Estimates, from a fitted model

Columns: ML-estimated rigidity modulus [GPa]; ML-estimated melting temperature [K]
In2Yb = 30.0 1262
GeW5O2 = 105 2108
I2O7 = 23.7 465
Zr3GeC2 = 116 2665
Ti3AlSN = 96 2078
MnAs2 = 53 1105
NiAlTi3N [P63/mmc] = 106 1893
Bi4Cl2O5 = 22.9 1039
Sr3P2 = 21.4 1766
LaCo3B2 = 101 1829
Pt2AlMn = 63 1734
Os3Bi2 = 58 1568
GaH3 = 7.9 233
BVMo = 181 2622
Pt9AlLa2 = 71 2038
AsIr5 = 113 1917